Learned estimates of DFT results for materials that may not exist (not first-principles results)

When a-Si17.7Mg11.9Sr11.5O58.8 is calculated with ML-DFT-r2SCAN (remark: a learned potential made the glass), the formation energy is -3.08 eV atom⁻¹.
We ran ML-DFT-r2SCAN on a-Si21.3La11.1Mg5.7O55.7N6.2 (remark: a learned potential made the glass) and found that its formation energy is -2.99 eV atom⁻¹.
When a-Si16.4Ta14.5O69.1 is calculated with ML-DFT-r2SCAN (remark: a learned potential made the glass), the formation energy is -2.92 eV atom⁻¹.
When amorphous Si53Sc37Ta10 oxide is calculated with ML-DFT-r2SCAN (remark: a learned potential made the glass), the formation energy is -3.17 eV atom⁻¹.